1. amorphous ZrO2–largely disordered PbZn interface: ML-r²SCAN (remark: a learned potential made the glass) unrelaxed work of separation 0.49 J/m²
2. Cu(100) [Fm-3m] on MgAl2O4(110) [Fd-3m]: ML-r2SCAN+rVV10 with HSE06 band edges (remark: this method failed a lab check) electron barrier 3.34 eV
3. HfRu(110) [Pm-3m] deposited on Al(100) [Fm-3m]: ML-r2SCAN+rVV10 (remark: this method failed a lab check) work of separation 3.72 J/m²
4. film of Ba2ZnAs2(010) [Ibam] on Y2S3(10-1) [P21/m]: ML-r2SCAN+rVV10 with HSE06 band edges valence offset (film less substrate) 1.56 eV
5. rhombohedral Mn37N38 (space group R-3, #148), (01-12) facet: ML-r²SCAN surface energy 1.30 J/m2
6. trigonal calcium digermanide (space group P-3m1, #164), (10-11) facet: ML-r²SCAN work function 3.77 eV
7. monoclinic dysprosium orthogallate (space group P21/m, #11): ML-r²SCAN shear modulus 63 GPa
8. tetragonal YTa2Pd9 (space group P4/mmm, #123), (101) facet: ML-r²SCAN work function 4.33 eV
9. trigonal La3Ti7AlPd4 (space group P3, #143): ML-r²SCAN energy of formation -0.38 eV/atom
10. cubic Rb2GeCl6 (space group Fm-3m, #225): ML-r2SCAN and r2SCAN+rVV10 static permittivity 5.32
11. hexagonal Mg3Pd (space group P63/mmc, #194): ML-r²SCAN plasma frequency 6.41 eV
12. Mn2O(CCl2) (space group Pccn), interstitial H, in the growth that favours it most: ML-r2SCAN with HSE06 band edges (remark: further charges may be stable) formation energy with Fermi level in mid gap 1.74 eV
13. YSc2Pt9 (space group P42/m), (121) surface: ML-r²SCAN work function 4.61 eV
14. triclinic NbNi2AsO7 (space group P1, #1), (010) facet, from the bulk band edges: ML-r2SCAN+U ionization energy 7.07 eV
15. orthorhombic Ti6Co2Rh (space group Immm, #71): ML-r²SCAN predicted band gap 0.00 eV
16. monoclinic PdRhSe4 (space group P21/c, #14): ML-r²SCAN shear modulus 39.6 GPa
17. a-SiO2/a-HfO2 heterostructure with a ternary oxide interlayer of 50 cation% Mg and 50 cation% Sr: ML-r²SCAN (remark: a learned potential made the glass; this method failed a lab check; the HfO2 is largely crystalline) threshold shift -0.820 V
18. monoclinic Li2Ga2TeSe3 (space group C2, #5): ML-r²SCAN energy of formation -0.96 eV/atom
19. film of SrO(100) [Fm-3m] on Cu2CdSnS4(001) [I-42m]: ML-r2SCAN+rVV10 with HSE06 band edges valence offset (film less substrate) -1.11 eV
20. SrCoN3 (space group C2/m): ML-r2SCAN and HSE06 static permittivity 10.3
21. amorphous P0.92Zr0.08O2.46: ML-r²SCAN (remark: a learned potential made the glass) static dielectric constant 5.85
22. hexagonal K9Rb3Mn4H32 (space group P63mc, #186): ML-r²SCAN predicted band gap 1.21 eV
23. orthorhombic CaAuSF (space group Cmme, #67), F_S: ML-r2SCAN with HSE06 band edges (remark: further charges may be stable) transition level above valence band (0/-1) 0.54 eV
24. amorphous Nb0.32Y0.31Al0.24Ti0.13O1.885: ML-r2SCAN+rVV10 (remark: a learned potential made the glass) formation energy -3.33 eV/atom
25. LaMgAuGa (space group F-43m): ML-r²SCAN energy of formation -0.59 eV/atom
26. monoclinic YMg2Ga3Ge2P8 (space group P21/c, #14): ML-r²SCAN static permittivity 14.2
27. NbB(001) [Cmcm] on BaO2(110) [I4/mmm]: ML-r2SCAN+rVV10 with HSE06 band edges (remark: this method failed a lab check) electron barrier 1.11 eV
28. rhombohedral MgZn6Ga12 (space group R-3, #148): ML-r²SCAN shear modulus 16.2 GPa
29. orthorhombic KGe2N3 (space group Cmc21, #36): ML-r²SCAN static permittivity 10.4
30. triclinic Na3Li2Ag7Sb4Se3S13 (space group P-1, #2): ML-r²SCAN electronic permittivity by r2SCAN 6.30
31. tetragonal La18Co28In3 (space group I4/mmm, #139): ML-r²SCAN bulk modulus 66 GPa
32. monoclinic GaIn2As3 (space group Cc, #9), V_As (q = 0), under arsenic-rich conditions: ML-r²SCAN defect formation energy 2.64 eV